These calculated values have been blurred a little, so none is exact

approximate HSE06 run on bixbyite In2O3, Hf in place of one In atom next to a N atom occupying an O site (remark: Hf_In–N_O(+3) has rearranged away from the named sites) finished: energy of the +3/+2 transition above the valence band top = 0.69 eV
approximate HSE06 run on monoclinic HfO2, single Nb atom replacing Hf immediately neighbouring the F_O substitutional defect (remark: some electrons of F_O–Nb_Hf(-3) may be the host's own) finished: ε(0/-3) above the valence band maximum = 5.5 eV
approximate HSE06 run on 4H-SiC (space group P63mc), first-neighbour pair formed by a vacant Si site and a vacant C site finished: transition level above valence band (+1/0) = 1.48 eV
approximate HSE06 run on alpha-Al2O3, F on O's site next to Ti on Al's site finished: energy of the 0/-2 transition above the valence band top = 7.55 eV
approximate HSE06 run on Cu2O (space group Pn-3m), H_i defect and Zn substituting for Cu side by side finished: location of ε(+1/0) above the valence band edge = 0.24 eV
approximate HSE06 run on h-BN, nearest-neighbour pair of Be on the B sublattice and Mg occupying one B site (remark: Be_B–Mg_B(+2) can rearrange into a lower defect; the host may rearrange around Be_B–Mg_B(+1)) finished: thermodynamic charge transition level (+2/+1) from the valence band = 0.14 eV
approximate HSE06 run on β-Ga2O3, Si_Ga-V_Ga pair (remark: Si_Ga–v_Ga(+2) can rearrange into a lower defect; the host may rearrange around Si_Ga–v_Ga(+2); the host may rearrange around Si_Ga–v_Ga(+1); Si_Ga–v_Ga can rearrange into a lower defect) finished: transition level above valence band (+2/+1) = 0.44 eV
approximate HSE06 run on zinc-blende GaP (space group F-43m), 1NN complex of a single Zn atom replacing Ga with the Ga monovacancy (remark: Zn_Ga–v_Ga(0) can rearrange into a lower defect; the host may rearrange around Zn_Ga–v_Ga(0); Zn_Ga–v_Ga(-1) can rearrange into a lower defect; the host may rearrange around Zn_Ga–v_Ga(-1); Zn_Ga–v_Ga can rearrange into a lower defect) finished: transition level above valence band (0/-1) = 0.47 eV